C13H13CuN3S3 (P1) by ML-r²SCAN+rVV10 shifted to the HSE06 gap -> direct optical absorption coefficient α at λ = 589 nm 0.1 per μm
As2 F6 Np1 (P-3m1) by ML-r²SCAN+rVV10 shifted to the HSE06 gap -> direct optical absorption coefficient α at λ = 589 nm 0.2 per μm
Cl6 Cs1 Sc1 Tl2 (R-3) by ML-r²SCAN+rVV10 shifted to the HSE06 gap -> direct optical absorption coefficient α at λ = 589 nm 0.0 per μm
Bi1 Ca2 O6 P1 (P21/m) by ML-r²SCAN+U shifted to the HSE06 gap -> direct optical absorption coefficient α at λ = 589 nm 0.0 per μm
Ge1 H1 In1 Sr1 (P3m1) by ML-r²SCAN+rVV10 shifted to the HSE06 gap -> direct optical absorption coefficient α at λ = 589 nm 22.1 per μm
B4 Ca2 Ge1 H14 Rb1 (Ibam) by ML-r²SCAN+rVV10 shifted to the HSE06 gap -> direct optical absorption coefficient α at λ = 589 nm 0.0 per μm
Y3BiTe6 (P21/m) by ML-r²SCAN shifted to the HSE06 gap + spin-orbit coupling -> direct optical absorption coefficient α at λ = 589 nm 32.3 per μm
Ag1 Br6 K1 Zn2 (C2/c) by ML-r²SCAN+rVV10 shifted to the HSE06 gap -> direct optical absorption coefficient α at λ = 589 nm 0.0 per μm
Na2CaP4O12 (P4/nbm) by ML-r²SCAN shifted to the HSE06 gap -> direct optical absorption coefficient α at λ = 589 nm 0.0 per μm
As1 Bi1 K1 Rb1 Sn1 Zn1 (P21) by ML-r²SCAN+rVV10 shifted to the HSE06 gap -> direct optical absorption coefficient α at λ = 589 nm 25.4 per μm
Cd1 Cs2 H4 (Pnma) by ML-r²SCAN shifted to the HSE06 gap -> direct optical absorption coefficient α at λ = 589 nm 0.0 per μm
Cl6 Ge1 K2 Pb1 (R3) by ML-r²SCAN+rVV10 shifted to the HSE06 gap -> direct optical absorption coefficient α at λ = 589 nm 0.0 per μm